Q: What does ML-r²SCAN+rVV10 give for monoclinic ZnSn3Te4 [Pm, No. 6]?
A: The C13 is 18 GPa.

Q: What does ML-r2SCAN give for orthorhombic YNb8ZnAsC [Cmce, No. 64]?
A: The C13 is 115 GPa.

Task: estimate the ML-r2SCAN result for HfZr3Mo8 [R3m].
Answer: C13 152 GPa

Task: estimate the ML-r2SCAN result for CaNi2Ir [R-3m].
Answer: C13 68 GPa

Q: What does ML-r2SCAN give for orthorhombic Y3SbSi [Cmmm, No. 65]?
A: The C13 is 42 GPa.

Q: What does ML-r2SCAN give for orthorhombic Mg3Ni3Zn2 [Immm, No. 71]?
A: The C13 is 77 GPa.

Task: estimate the ML-r²SCAN+rVV10 result for rhombohedral Hg5Te4O [R3m, No. 160].
Answer: C13 31 GPa

Task: estimate the ML-r²SCAN+rVV10 result for monoclinic C6H3NaN2O4 [Cc, No. 9].
Answer: C13 18 GPa